Surrogate-model predictions

{"formula": "monoclinic InGaZnO₄", "sg": "P2/m", "case": "complex formed by a bromine-on-oxygen substitution and a scandium-on-gallium substitution, chemically ordered alloy", "xc": "estimated HSE06 hybrid DFT", "binding energy (Fermi level at the valence band maximum, energy released on pairing) [eV]": 0.16}
{"formula": "diamond cubic Si", "case": "complex formed by a substitutional aluminum impurity and a silicon vacancy", "xc": "ML-predicted HSE06 hybrid DFT", "binding energy (Al(Si)⁻ + V(Si)⁰ -> (Al(Si)–V(Si))⁻, energy released on pairing) [eV]": 1.2}
{"formula": "monoclinic HfZrO₄", "sg": "Pc", "case": "complex formed by a tellurium-on-oxygen substitution and a carbon interstitial, chemically ordered alloy", "xc": "estimated HSE06 hybrid DFT", "binding energy (Fermi level at the host's own trapped hole's level, energy released on pairing) [eV]": -3.25}
{"formula": "wurtzite GaN", "sg": "P6₃mc", "case": "complex formed by a germanium-on-gallium substitution and a manganese-on-gallium substitution", "xc": "ML-predicted HSE06 hybrid DFT", "binding energy (Ge(Ga)⁺ + Mn(Ga)⁰ -> (Ge(Ga)–Mn(Ga))⁺, energy released on pairing) [eV]": 0.09}
{"formula": "HfO2", "sg": "Pca21", "case": "vacancy of Hf next to interstitial Cr", "xc": "ML-predicted HSE06 hybrid DFT", "binding energy (neutral defects, energy released on pairing) [eV]": 8.53}
{"formula": "4H-SiC", "case": "complex formed by a chlorine-on-carbon substitution and a nitrogen-on-silicon substitution", "xc": "ML-HSE06 hybrid DFT", "binding energy (Cl(C)²⁺ + N(Si)⁰ -> (Cl(C)–N(Si))²⁺, energy released on pairing) [eV]": 3.54}
{"formula": "c-BN", "case": "complex formed by a lithium-on-boron substitution and a nickel interstitial", "xc": "ML-HSE06 hybrid DFT", "binding energy (Li(B)²⁻ + Niᵢ⁰ -> (Li(B)–Niᵢ)²⁻, energy released on pairing) [eV]": 1.03}
{"formula": "rutile SnO2", "sg": "P42/mnm", "case": "Al on Sn's site next to Sc on Sn's site", "xc": "estimated HSE06 hybrid DFT", "binding energy (Al(Sn)⁻ + Sc(Sn)⁻ -> (Al(Sn)–Sc(Sn))²⁻, energy released on pairing) [eV]": -0.35}
{"formula": "α-quartz SiO2", "sg": "P3221", "case": "C on Si's site next to Zn on Si's site", "xc": "surrogate HSE06 hybrid DFT", "binding energy (C(Si)⁰ + Zn(Si)⁰ -> (C(Si)–Zn(Si))⁰, energy released on pairing) [eV]": 1.32}
{"formula": "zincblende GaAs", "case": "complex formed by a beryllium-on-gallium substitution and a vanadium interstitial", "xc": "ML-predicted HSE06 hybrid DFT", "binding energy (neutral defects, energy released on pairing) [eV]": 1.7}
{"formula": "bixbyite In₂O₃", "sg": "Ia3̄", "case": "complex formed by a beryllium-on-indium substitution and a tungsten-on-indium substitution", "xc": "surrogate HSE06 hybrid DFT", "binding energy (neutral defects, energy released on pairing) [eV]": 2.91}
{"formula": "rutile TiO2", "sg": "P42/mnm", "case": "Al on Ti's site next to interstitial F", "xc": "ML-estimated HSE06 hybrid DFT", "binding energy (Fermi level at the host's own trapped hole's level, energy released on pairing) [eV]": 0.4}
{"formula": "zincblende GaP", "sg": "F4̄3m", "case": "complex formed by an iron-on-gallium substitution and a selenium-on-phosphorus substitution", "xc": "ML-estimated HSE06 hybrid DFT", "binding energy (Fe(Ga)⁰ + Se(P)⁺ -> (Fe(Ga)–Se(P))⁺, energy released on pairing) [eV]": 0.17}
{"formula": "zincblende InP", "sg": "F4̄3m", "case": "complex formed by a barium-on-indium substitution and a hydrogen interstitial", "xc": "surrogate HSE06 hybrid DFT", "binding energy (neutral defects, energy released on pairing) [eV]": 1.97}
{"formula": "cubic Y₂O₃", "case": "complex formed by a barium-on-yttrium substitution and a zirconium-on-yttrium substitution", "xc": "surrogate HSE06 hybrid DFT", "binding energy (neutral defects, energy released on pairing) [eV]": 4.78}
{"formula": "α-Al₂O₃", "case": "complex formed by a phosphorus-on-oxygen substitution and a copper interstitial", "xc": "ML-predicted HSE06 hybrid DFT", "binding energy (P(O)²⁺ + Cuᵢ²⁺ -> (P(O)–Cuᵢ)⁴⁺, energy released on pairing) [eV]": -0.5}
{"formula": "β-Ga₂O₃", "case": "complex formed by a lanthanum-on-gallium substitution and a tin-on-gallium substitution", "xc": "ML-estimated HSE06 hybrid DFT", "binding energy (Fermi level at the conduction band minimum, energy released on pairing) [eV]": -0.02}
{"formula": "diamond-cubic Ge", "sg": "Fd3̄m", "case": "complex formed by a substitutional iodine impurity and a substitutional tin impurity", "xc": "surrogate HSE06 hybrid DFT", "binding energy (I(Ge)⁺ + Sn(Ge)⁰ -> (I(Ge)–Sn(Ge))⁺, energy released on pairing) [eV]": 0.22}
{"formula": "tetragonal SnO", "case": "complex formed by a copper-on-tin substitution and a hafnium-on-tin substitution", "xc": "estimated HSE06 hybrid DFT", "binding energy (Fermi level at the conduction band minimum, energy released on pairing) [eV]": 0.08}
{"formula": "zincblende SiGe", "case": "complex formed by a boron-on-silicon substitution and a cobalt interstitial, chemically ordered alloy", "xc": "estimated HSE06 hybrid DFT", "binding energy (neutral defects, energy released on pairing) [eV]": 1.53}
{"formula": "zincblende AlAs", "sg": "F4̄3m", "case": "complex formed by a chlorine-on-arsenic substitution and an arsenic vacancy", "xc": "surrogate HSE06 hybrid DFT", "binding energy (Fermi level in the middle of the gap, energy released on pairing) [eV]": 0.81}
{"formula": "CuAu-type InGaAs₂", "case": "complex formed by a silicon-on-arsenic substitution and a nickel interstitial, chemically ordered alloy", "xc": "surrogate HSE06 hybrid DFT", "binding energy (neutral defects, energy released on pairing) [eV]": 0.71}
{"formula": "rhombohedral perovskite LaAlO₃", "case": "complex formed by a silicon-on-aluminum substitution and a tungsten-on-lanthanum substitution", "xc": "ML-predicted HSE06 hybrid DFT", "binding energy (Si(Al)⁺ + W(La)⁻ -> (Si(Al)–W(La))⁰, energy released on pairing) [eV]": 0.25}
{"formula": "2H-WSe₂", "sg": "P6₃/mmc", "case": "complex formed by a tantalum-on-tungsten substitution and a fluorine interstitial", "xc": "ML-estimated HSE06 hybrid DFT", "binding energy (Ta(W)⁻ + Fᵢ⁻ + h⁺ -> (Ta(W)–Fᵢ)⁻, energy released on pairing) [eV]": 0.05}